Neural-network predictions (not simulated directly).

Cd2ZnTe2Se in Cmc21 by ML-r2SCAN+rVV10 (remark: without LO-TO splitting) → top zone-centre optical mode 203 cm-1
Cd3NiNb2O9 in P-3m1 by ML-r2SCAN+U (remark: without LO-TO splitting) → top zone-centre optical mode 832 cm-1
Sc2InS in R3m by ML-r²SCAN (remark: without LO-TO splitting) → top zone-centre optical mode 349 cm-1
Pt4 Sr3 in R-3, no. 148 by ML-r²SCAN (remark: without LO-TO splitting) → top zone-centre optical mode 172 cm-1
Ge1 S4 Se4 V4 in F-43m, no. 216 by ML-r²SCAN (remark: without LO-TO splitting) → top zone-centre optical mode 393 cm-1
Cs1 Ge1 in Cmc21, no. 36 by ML-r2SCAN+rVV10 (remark: without LO-TO splitting) → top zone-centre optical mode 247 cm-1
Na2MoO4 in Fd-3m by ML-r²SCAN (remark: without LO-TO splitting) → top zone-centre optical mode 919 cm-1
Lu3 O6 Sc1 in C2/m, no. 12 by ML-r²SCAN (remark: without LO-TO splitting) → top zone-centre optical mode 645 cm-1
RbCuZrSe3 in P21/m by ML-r2SCAN+rVV10 (remark: without LO-TO splitting) → top zone-centre optical mode 242 cm-1
ordered Ba0.5Ca0.5AgP in P-3m1, no. 164 by ML-r²SCAN (remark: without LO-TO splitting) → top zone-centre optical mode 249 cm-1
ordered Mg0.5Cd0.5TiO3 in R3, no. 146 by ML-r²SCAN (remark: without LO-TO splitting) → top zone-centre optical mode 723 cm-1
Ni(IO3)2 in P21 by ML-r²SCAN (remark: without LO-TO splitting) → top zone-centre optical mode 804 cm-1
Ag4 Mn1 Te4 in I-42m, no. 121 by ML-r2SCAN+rVV10 (remark: without LO-TO splitting) → top zone-centre optical mode 189 cm-1
Ba1 Ca1 Co1 F6 in P-31c, no. 163 by ML-r2SCAN+U (remark: without LO-TO splitting) → top zone-centre optical mode 457 cm-1
SrTiO3 in P4mm by ML-r²SCAN (remark: without LO-TO splitting) → top zone-centre optical mode 667 cm-1
F6 Rb3 Tm1 in P21/c, no. 14 by ML-r²SCAN (remark: without LO-TO splitting) → top zone-centre optical mode 472 cm-1